Calculated results with some random noise added

Compound  Case  Theory  Remark  Binding energy (positive if they attract) (La_Hf(-1) + N_O(+1) → La_Hf–N_O(0)) [eV]
monoclinic HfO2  La substituting for Hf with a single N atom replacing O as its nearest neighbour  approximate HSE06  La_Hf–N_O(0) has rearranged away from the named sites; the host may rearrange around La_Hf–N_O(0)  0.56